Output of a DFT surrogate for known or invented materials (not simulated directly).

| Crystal | Symmetry | System | Theory | Remark | Result |
|---|---|---|---|---|---|
| Sc2CuSi2 | C2/m | - | ML-r²SCAN | - | E_form -0.73 eV atom⁻¹ |
| La2Y6Al25Ga9Co6(10-11) slab | P-6m2 | - | ML-r²SCAN | - | energy of nitrogen adsorption with the regularized-restored SCAN (r²SCAN) functional -1.51 eV |
| Yb(110) (Fm-3m) contact to CdF2(110) (Fm-3m) | - | - | ML-r2SCAN+rVV10 with HSE06 band edges | this method failed a lab check | n-SBH -0.02 eV |
| NaTaO3/Ba0.5Pb0.5Zr0.75Ge0.25O3 heterostructure, pseudomorphic on PbZr0.25Hf0.75O3(001) | - | - | an ML model of a dielectric-dependent hybrid+SOC | this method failed a lab check | valence-band edge of NaTaO3 above that of Ba0.5Pb0.5Zr0.75Ge0.25O3 -0.37 eV |
| As5Te3O20 | Cc | - | ML-r2SCAN+U | - | E_form -1.18 eV atom⁻¹ |
| P4/mmm TiAl(110) on C2/m Ga2O3(100), fit 2 | - | - | ML-r2SCAN+rVV10 with HSE06 band edges | this method failed a lab check | n-SBH 0.02 eV |
| KNbO3/Ba0.5Ca0.5HfO3 on LaAlO3(001) | - | - | an ML model of a dielectric-dependent hybrid+SOC | this method failed a lab check | conduction-band edge of Ba0.5Ca0.5HfO3 above that of KNbO3 2.72 eV |
| TlBrO4 | Pnma | - | ML-r²SCAN | - | hole effective mass 3.4 mₑ |
| NiSi2(110) (Fm-3m) contact to KLaO2(10-14) (R-3m) | - | - | ML-r2SCAN+rVV10 with HSE06 band edges | this method failed a lab check | n-SBH 3.04 eV |
| NaTaO3/LaGa0.25Sc0.75O3 heterostructure, pseudomorphic on SrHf0.25Ti0.75O3(001) | - | - | an ML model of a dielectric-dependent hybrid+SOC | this method failed a lab check | valence-band edge of NaTaO3 above that of LaGa0.25Sc0.75O3 -0.18 eV |
| Rb4Sb2S5 | P-1 | - | ML-r2SCAN+rVV10 | - | E_form -1.06 eV atom⁻¹ |
| Au in Pt at 400 K | - | - | ML-r²SCAN | - | grain boundary segregation free energy -0.19 eV |
| amorphous Sb82Sr18 oxynitride with 30% N | - | - | ML-r²SCAN | a learned potential made the glass | low-frequency dielectric constant 20.4 |
| YCu5 on AlAs(110) | - | - | ML-r2SCAN with HSE06 band edges | this method failed a lab check | n-SBH 0.70 eV |
| Ba8Ag3GeN5 | I-42m | - | ML-HSE06 | - | predicted band gap 0.13 eV |
| Ta5GaSn3 | P63/mcm | - | ML-r²SCAN | - | K_0 176 GPa |
| ScRh on GaN(000-1) | - | - | ML-r²SCAN | - | interfacial energy γ 1.29 J/m^2 |
| Ti2Ga3 on CdSe(10-10) | - | - | ML-r2SCAN with HSE06 band edges | this method failed a lab check | n-SBH -0.19 eV |
| C0.82N0.12Si0.06 glass (2.085 g/cc) | - | - | ML-r2SCAN+rVV10 | a learned potential made the glass | Young's modulus of elasticity 202 GPa |
| In0.875Ga0.125As/CdSe0.8125Te0.1875 heterostructure, pseudomorphic on GaAs(001) | - | - | ML-HSE06+SOC | this method failed a lab check | conduction-band edge of CdSe0.8125Te0.1875 above that of In0.875Ga0.125As 0.15 eV |
| 4H-SiC with a Si0.7P0.3O1.84N0.2 overlayer | - | - | ML-r2SCAN with hybrid band edges | a learned potential made the glass; this method failed a lab check | ΔE_c (Si0.7P0.3O1.84N0.2 minus 4H-SiC) 3.51 eV |
| Ag2HgGeTe2Se2 | C2 | - | ML-r²SCAN | - | K_0 40.5 GPa |
| FeAl3N4 | P-43m | Mg replacing Fe (MgFe) | ML-DD-RSH-CAM | further charges may be stable | ε(0/-1) − E_v 1.34 eV |
| PrCu2Al2 | I4/mmm | - | ML-r²SCAN | without LO-TO splitting | highest phonon wavenumber at q = 0 (without LO–TO splitting) 299 cm⁻¹ |